{"compound": "monoclinic Fr4TeP3S13", "space_group": "Cm, No. 8", "method": "ML-r2SCAN+rVV10", "cohesive energy [eV/atom]": 3.46}
{"compound": "tetragonal intermetallic TaFe2Rh9", "space_group": "P4/mmm, No. 123", "method": "ML-r²SCAN", "cohesive energy [eV/atom]": 5.81}